Compound, Space group, Functional, Real part ε1 of the complex permittivity for 633 nm light
SrZn13, No. 186, ML-r2SCAN, -10.4
Ga4GdNi, No. 63, ML-r2SCAN, -3.4
CaNi2Cu3, P6/mmm, ML-r2SCAN, -4.5
Sc6SnS4, Cmcm, ML-r2SCAN, -4.4
Ta2NbSb, P42/mmc, ML-r2SCAN, 7.1
AsAuCu2, No. 176, ML-r2SCAN, -3.1
HfIr4Zn3, Pmm2, ML-r2SCAN, 2.6
La2OScY, No. 123, ML-r2SCAN+rVV10, -7.7
Ag3Ba2MgPt4, No. 115, ML-r2SCAN, -0.6
CaGe2MnPd, No. 119, ML-r2SCAN, 4.2
LaSi, No. 63, ML-r2SCAN, 5.2
CoGeO4, I41md, ML-r2SCAN, 5.1
Al6B5Cr4Tc3, No. 47, ML-r2SCAN, 10.1
AgCaIn, No. 189, ML-r2SCAN, -10.9
CuNi2V4, No. 139, ML-r2SCAN, 2.4
Hf3TaTi2, No. 51, ML-r2SCAN, -3.1
Ba2LaNSi, No. 123, ML-r2SCAN, 7.1
BiMgNTi2, No. 123, ML-r2SCAN, 5.7
Y6BiP2Te3, C2/m, ML-r2SCAN+rVV10, 6.0
Ag2Yb, No. 139, ML-r2SCAN, -7.2
Ca3Si3Pd2Pt2, P-4m2, ML-r2SCAN, -6.0
Hf2Ni3RhIn2, P3m1, ML-r2SCAN, 3.9
Nb8Ta3V4Zr3, No. 10, ML-r2SCAN, -5.0
Ge22IrLa4Sr2, No. 8, ML-r2SCAN, 6.2
Hf2Pd9Zn, No. 123, ML-r2SCAN, 19.4
TiSiP, C2/m, ML-r2SCAN, 12.9
Bi2Ti3Y9, No. 4, ML-r2SCAN, 1.3
C8Nb32Sb5Te35, No. 12, ML-r2SCAN, 9.2
Ni2TiGe, P4/mmm, ML-r2SCAN, 7.4
CaGa6La26Mg6, No. 191, ML-r2SCAN, -12.7
SmRhHg, P-62m, ML-r2SCAN, 1.0
Ir3Ta2, No. 12, ML-r2SCAN, 9.9